Surrogate-model predictions

Calculations on ScB2(10-11) [P6/mmm] on TaO2(100) [P4_2/mnm] with surrogate r²SCAN+rVV10 yield a work of separation (WoS) of 1.84 J/m2.
With surrogate r²SCAN+rVV10, we obtain for FeAl6(001) [Cmcm] on CoPt(100) [P4/mmm] a work of separation (WoS) of 4.57 J/m2.
With surrogate r²SCAN+rVV10, we obtain for Ni(001)/TaN-ended TaN(10−11) (tungsten carbide type) (remark: this method has passed no lab check, and failed one on pairs that react) an interfacial cleavage energy of 4.07 J/m2.
With surrogate r²SCAN+rVV10, we obtain for Ru(10-11) [P6_3/mmc] on ZrSi(010) [Cmcm] a work of separation (WoS) of 4.71 J/m2.